# Learned estimates of DFT results for real and hypothetical materials (not first-principles results)

[an ML model of the study of a defect (r²SCAN+rVV10, against HSE06's band edges)] AgGaTeSe in I212121, #24, hydrogen at an interstitial site (remark: further charges may be stable): E_form (mid-gap Fermi level, growth conditions favoring the defect) = 1.63 eV
[an ML model of the study of a defect (r²SCAN+rVV10, against HSE06's band edges)] KGeSe3 in Fm-3m, N on Se's site (remark: further charges may be stable): E_form (mid-gap Fermi level, growth conditions favoring the defect) = 3.07 eV
[ML-r²SCAN with HSE06 band edges] CsTaB2O6 in Pmn21, #31, silicon atom occupying a boron lattice site, at the chemical potential limit most favorable to the defect (remark: further charges may be stable): defect formation enthalpy with the Fermi energy at midgap = 1.10 eV
[ML-r²SCAN+rVV10 with HSE06 band edges] Ca4Bi2O in I4/mmm, #139, hydrogen at an interstitial site, at the chemical potential limit most favorable to the defect (remark: further charges may be stable): defect formation enthalpy with the Fermi energy at midgap = 1.21 eV
[an ML model of the study of a defect (r²SCAN, against HSE06's band edges)] InSb in F-43m, interstitial As (remark: further charges may be stable): E_form (mid-gap Fermi level, growth conditions favoring the defect) = 2.43 eV
[ML-r²SCAN with HSE06 band edges] Li8PbO6 in R-3, #148, calcium atom occupying a lithium lattice site, at the chemical potential limit most favorable to the defect (remark: further charges may be stable): defect formation enthalpy with the Fermi energy at midgap = 1.12 eV
[ML-r²SCAN with HSE06 band edges] ZnS in P63mc, As on S's site, in the growth that favours it most (remark: further charges may be stable): defect formation enthalpy with the Fermi energy at midgap = 0.66 eV
[ML-r²SCAN+rVV10 with HSE06 band edges] Cu2CdSnTe4 in I-42m, #121, indium atom occupying a cadmium lattice site, at the chemical potential limit most favorable to the defect (remark: further charges may be stable): defect formation enthalpy with the Fermi energy at midgap = 0.28 eV
[ML-r²SCAN with HSE06 band edges] Y2MoN4 in P2/c, interstitial Y, in the growth that favours it most (remark: further charges may be stable): defect formation enthalpy with the Fermi energy at midgap = 2.03 eV
[ML-r²SCAN+rVV10 with HSE06 band edges] CdAs2 in Pna21, #33, arsenic self-interstitial, at the chemical potential limit most favorable to the defect (remark: further charges may be stable): defect formation enthalpy with the Fermi energy at midgap = 2.16 eV
[an ML model of the study of a defect (r²SCAN+rVV10, against HSE06's band edges)] SiTeS in P21/c, interstitial H (remark: further charges may be stable): E_form (mid-gap Fermi level, growth conditions favoring the defect) = 1.70 eV
[ML-r²SCAN with HSE06 band edges] KH15C22N16O6 in P21/c, #14, vacant hydrogen site, at the chemical potential limit most favorable to the defect (remark: further charges may be stable): defect formation enthalpy with the Fermi energy at midgap = 1.47 eV
[ML-r²SCAN with HSE06 band edges] NbON in C2/m, #12, nitrogen-on-oxygen antisite, at the chemical potential limit most favorable to the defect (remark: further charges may be stable): defect formation enthalpy with the Fermi energy at midgap = 1.47 eV
[ML-r²SCAN+rVV10 with HSE06 band edges] Al2SnS4 in P43212, #96, oxygen atom occupying a sulfur lattice site, at the chemical potential limit most favorable to the defect (remark: further charges may be stable): defect formation enthalpy with the Fermi energy at midgap = 0.93 eV
[ML-r²SCAN with HSE06 band edges] Sr5ZnO6 in C2/m, Sr vacancy, in the growth that favours it most (remark: further charges may be stable): defect formation enthalpy with the Fermi energy at midgap = 0.09 eV
[ML-r²SCAN with HSE06 band edges] SiC in P63mc, #186, molybdenum atom occupying a silicon lattice site, at the chemical potential limit most favorable to the defect (remark: further charges may be stable): defect formation enthalpy with the Fermi energy at midgap = 3.76 eV